# Neural-network predictions for known or invented materials (not simulated directly)

We ran ML-r2SCAN+rVV10 with HSE06 band edges on trigonal Te(10-10) on top of rhombohedral SnSb2Te4(0001) and found that its valence-band offset (film minus the substrate) is 0.06 eV.
When disodium tetratellurite (C2/m) is calculated with ML-r2SCAN meta-GGA, the optical permittivity ε_opt is 3.84.
When the (10-13) SrCa2As2 surface (P-3m1) is calculated with ML-r2SCAN+rVV10, the ionization potential is 3.55 eV.
When the ZnTe(110)–ScCo2 interface is calculated with ML-r2SCAN with HSE06 band edges (remark: this method failed a lab check), the n-type barrier height is 0.77 eV.
We ran ML-r2SCAN+rVV10 on amorphous Ba58La34Ta8 oxide (remark: a learned potential made the glass) and found that its material density is 5.88 g/cm^3.
When the (100) barium sulphite surface (Pnma) (from the bulk band edges) is calculated with ML-r2SCAN meta-GGA, the ionization potential is 5.86 eV.
We ran ML-r2SCAN+rVV10 on ordered Cd0.5Zn0.5Sb2 (P2_1/c) and found that its effective mass of electrons is 0.142 m_0.
When the Ru(0001)/SrO-terminated SrTiO3(001) (cubic perovskite structure) interface is calculated with ML-r2SCAN+rVV10 with HSE06 band edges, the n-type barrier height is 1.31 eV.
When Zr3PtN (Cmcm) is calculated with ML-r2SCAN+rVV10, the formation energy is -1.39 eV atom⁻¹.
We ran ML-RPBE on the (010) caesium triiodide surface (Pnma) and found that its nitrogen adsorption energy calculated with the RPBE functional is 2.35 eV.
We ran ML-r2SCAN meta-GGA on the (100) CrNb2O3 surface (P4/mmm) and found that its surface formation energy is 1.51 J m-2.
We ran ML-r2SCAN meta-GGA on Cu3Ir6Se8S4 (Fd-3m) and found that its average linear thermal expansion coefficient at 300 K is 8.0 10⁻⁶/K.
We ran ML-r2SCAN meta-GGA on the AlSb(001)–V2B3 interface and found that its areal energy density of the interface is 1.71 J m-2.
When a-Te0.63Si0.32Ge0.05 is calculated with ML-r2SCAN+D3 (remark: a learned potential made the glass), the energy of formation is 0.01 eV atom⁻¹.
We ran ML-r2SCAN+rVV10 on the (001) Rb4Hf4ReTc3N16 surface (C2) and found that its ionization potential is 3.15 eV.
We ran ML-r2SCAN+rVV10 on a-B0.72Al0.22Nb0.06O1.56 (remark: a learned potential made the glass) and found that its material density is 2.30 g/cm^3.
When the Mo(Rh) alloy at 650 K is calculated with ML-r2SCAN meta-GGA, the free energy of solute segregation to grain boundaries is -1.24 eV.
When Hf12Mn2Fe15Cu (P4/mmm) is calculated with ML-r2SCAN meta-GGA, the formation energy is -0.08 eV atom⁻¹.
We ran ML-r2SCAN+rVV10 on BaCdAsH (I4) and found that its formation energy is -0.76 eV atom⁻¹.
When the (011) Ti2MoFe surface (Pmma) is calculated with ML-r2SCAN meta-GGA, the surface formation energy is 2.34 J m-2.
When Y3TaO7 (C222_1) is calculated with ML-HSE06 hybrid DFT, the optical permittivity ε_opt is 3.91.
When RbAgGa2Br8 (P-3) is calculated with ML-r2SCAN+rVV10, the estimated VBM–CBM gap is 2.92 eV.
When CoIn on amorphous ZrO2 with 2 O/nm² between them is calculated with ML-r2SCAN meta-GGA (remark: a learned potential made the glass; this method failed a lab check), the Φ_m,eff is 4.37 eV.
When the InGaAs2(001)–Ru2Si interface is calculated with ML-r2SCAN meta-GGA, the areal energy density of the interface is 1.12 J m-2.
We ran ML-r2SCAN+rVV10 with HSE06 band edges on Pm-3m Ti3InN(100) on Pnma SrCO3(001), fit 4 (remark: this method failed a lab check) and found that its n-type barrier height is 1.07 eV.
We ran ML-r2SCAN+rVV10 on a two-layer AuAgF4 slab (remark: this method failed a lab check) and found that its interlayer separation energy is 0.351 J m-2.
We ran ML-r2SCAN+rVV10 with HSE06 band edges on CrB-type NiB(111) deposited on trigonal SrZn2P2(0001) (remark: this method failed a lab check) and found that its n-type barrier height is 0.84 eV.
When SnW6S6 (C2/m) is calculated with ML-HSE06 hybrid DFT, the estimated VBM–CBM gap is 0.00 eV.
When amorphous Al36Mg35Si29 oxide is calculated with ML-r2SCAN+rVV10 (remark: a learned potential made the glass), the formation energy E_f is -3.06 eV atom⁻¹.
We ran ML-r2SCAN+U on Cu2ZnPdO4 (Cmmm) and found that its estimated VBM–CBM gap is 0.70 eV.
We ran ML-r2SCAN meta-GGA on amorphous Fe0.62P0.22Sr0.12Ga0.04 alloy (remark: a learned potential made the glass) and found that its material density is 5.87 g/cm^3.
We ran ML-r2SCAN+rVV10 on metaarsenious acid (Pna2_1) and found that its effective mass of electrons is 1.50 m_0.